Machine-learning estimates, not calculations

At the surrogate r2SCAN level, H_int carrying total charge +1 in In2O3 (Ia-3) (bixbyite) shows a migration energy of 0.77 eV. At the ML-predicted r2SCAN level, Cr interstitial carrying total charge +1 in θ-Al2O3 shows a migration energy of 0.41 eV. At the ML-predicted HSE06 level, a nearest-neighbor pair of silicon in place of one carbon atom and scandium at a carbon site in 4H-SiC (P63mc) (remark: shallow levels aren't counted) shows a 0/-1 thermodynamic level (from VBM) of 2.02 eV. At the ML-HSE06 level, a complex of substitutional N on the O sublattice and an extra, interstitial Mn atom in crystalline InGaZnO4, with Ga and Zn ordered in rows (remark: shallow levels aren't counted) shows a ε(+2/+1) referenced to the valence band edge of 1.69 eV. According to estimated HSE06, Br migration by the interstitial mechanism in Ge (Fd-3m) (diamond-cubic, charge -1) has a migration barrier of 1.25 eV. According to ML-HSE06, the Na_Zr-K_i complex in monoclinic ZrO2 has a binding energy with the Fermi level at the host's own trapped hole's level of -0.28 eV. At the ML-predicted HSE06 level, one Be atom in an interstitial position in the first coordination shell of the H_i defect in β-Ga2O3 (remark: shallow levels aren't counted) shows an energy of the +3/+1 transition above the valence band top of 3.56 eV. At the ML-estimated HSE06 level, carbon substituting for oxygen next to copper in place of one silicon atom in quartz (SiO2) (P3221) (remark: shallow levels aren't counted) shows a transition level above valence band (+2/+1) of 2.01 eV.